Machine-learning estimates, not calculations

With surrogate r2SCAN+rVV10, we obtain for the tetragonal Ta2Ni(101)/trigonal TiSe2(0001) interface a separation work of 2.28 J/m².

Calculations on I-4 ZnAl2Te4(100) on I-42d AgAlS2(101) with surrogate r2SCAN+rVV10 yield a separation work of 0.44 J/m².

With surrogate r2SCAN+rVV10, we obtain for a film of Ba(110) on Ti-terminated CaTiO3(010) (remark: this method failed a lab check: a work of adhesion's change between two substrates) an ideal work of separation (W_sep) of 1.59 J/m².

With surrogate r2SCAN+rVV10, we obtain for the β-Mn-type Mo3Al2C(100)/orthorhombic V3B4(001) interface a separation work of 5.85 J/m².

With surrogate r2SCAN+rVV10, we obtain for the tetragonal Mo2N(100)/cubic LaRh2(110) interface a separation work of 3.19 J/m².

Calculations on Al(001) on TiSi2(010) (C54 structure) with surrogate r2SCAN+rVV10 (remark: this method has passed no lab check, and failed one on pairs that react) yield an ideal work of separation (W_sep) of 2.58 J/m².

With surrogate r2SCAN+rVV10, we obtain for I4/mmm NbPd3(112) on Fm-3m SrCl2(111) (remark: this method failed a lab check: work of separation) a separation work of 0.68 J/m².

Calculations on the hexagonal MoP(10-10)/trigonal Ag2F(10-10) interface with surrogate r2SCAN+rVV10 yield a separation work of 1.41 J/m².

Calculations on a film of Co(0001) on LaInO3(010) with surrogate r2SCAN+rVV10 (remark: this method failed a lab check: a work of adhesion's change between two substrates) yield an ideal work of separation (W_sep) of 2.1 J/m².

Calculations on the orthorhombic WP2(010)/orthorhombic NiSi(011) interface with surrogate r2SCAN+rVV10 yield a separation work of 2.92 J/m².

Calculations on the face-centered cubic Pd(111)/trigonal CaMg2Bi2(0001) interface with surrogate r2SCAN+rVV10 (remark: this method failed a lab check: work of separation) yield a separation work of 2.22 J/m².

Calculations on the cubic CdTe(110)/sulvanite-type Cu3TaTe4(110) interface with surrogate r2SCAN+rVV10 yield a separation work of 0.43 J/m².

With surrogate r2SCAN+rVV10, we obtain for the D019 Ti3Al(0001)/hexagonal Tb(0001) interface a separation work of 2.91 J/m².

Calculations on the tetragonal ScVO4(110)/tetragonal YPO4(110) interface with surrogate r2SCAN+rVV10 yield a separation work of 1.52 J/m².

Calculations on the D0a Cu3Al(001)/rhombohedral PtTe(0001) interface with surrogate r2SCAN+rVV10 yield a separation work of 1.21 J/m².

Calculations on the body-centered cubic Na(110)/cubic antiperovskite K3OI(100) interface with surrogate r2SCAN+rVV10 (remark: this method failed a lab check: work of separation) yield a separation work of 0.44 J/m².